Estimated by a model fitted to DFT

Formula	Symmetry	Case	Functional	Remark	Result
beta-Ga₂O₃	C2/m	complex formed by interstitial O and Te incorporated on the O sublattice	ML-estimated HSE06 hybrid DFT	shallow levels aren't counted	transition level (2+/0) above Ev 2.05 eV
anatase (TiO₂)	-	complex formed by Mg incorporated on the Ti sublattice and Hf incorporated on the Ti sublattice	surrogate HSE06 hybrid DFT	shallow levels aren't counted	donor level (+/0) below Ec 2.85 eV
zinc-blende GaSb	F-43m	As on Sb's site next to Nb on Ga's site	ML-HSE06 hybrid DFT	-	pair binding energy (As_Sb⁰ + Nb_Ga⁰ → (As_Sb–Nb_Ga)⁰, energy released on pairing) 0.14 eV
diamond cubic Si	-	complex formed by the N interstitial and a substitutional Zn impurity	surrogate HSE06 hybrid DFT	-	pair binding energy (EF at the VBM, energy released on pairing) 1.5 eV
alpha-Al2O3	R-3c	Ga on O's site next to Li on Al's site	surrogate HSE06 hybrid DFT	shallow levels aren't counted	transition level (+/-) above Ev 3.83 eV
monoclinic ZrO₂	-	complex formed by a missing Zr atom and Mg incorporated on the Zr sublattice	surrogate HSE06 hybrid DFT	-	pair binding energy (Mg_Zr²⁻ + v_Zr⁴⁻ → (Mg_Zr–v_Zr)⁶⁻, energy released on pairing) -1.08 eV
tetragonal SrTiO₃	-	complex formed by the N interstitial and La incorporated on the Ti sublattice	estimated HSE06 hybrid DFT	shallow levels aren't counted	acceptor level (0/-) above Ev 1.94 eV
2H-MoS₂	-	complex formed by a missing Mo atom and N incorporated on the S sublattice	ML-predicted HSE06 hybrid DFT	shallow levels aren't counted	acceptor level (0/-) below Ec 1.28 eV
HfZrO₄	Pc	complex formed by Sc incorporated on the Hf sublattice and Mn incorporated on the Zr sublattice, atomically ordered alloy	ML-estimated HSE06 hybrid DFT	-	pair binding energy (Mn_Zr⁻ + Sc_Hf⁻ → (Mn_Zr–Sc_Hf)²⁻, energy released on pairing) -0.04 eV
cubic In₂O₃	-	complex formed by a missing In atom and Be incorporated on the In sublattice	surrogate HSE06 hybrid DFT	shallow levels aren't counted	transition level (-/3-) above Ev 2.51 eV
ferroelectric orthorhombic HfO₂	-	complex formed by the vanadium interstitial and La incorporated on the Hf sublattice	ML-HSE06 hybrid DFT	-	pair binding energy (La_Hf⁻ + vanadiumᵢ³⁻ → (La_Hf–vanadiumᵢ)⁴⁻, energy released on pairing) 0.09 eV
3C-SiC	-	complex formed by O incorporated on the C sublattice and Bi incorporated on the C sublattice	estimated HSE06 hybrid DFT	-	pair binding energy (EF at midgap, energy released on pairing) -0.37 eV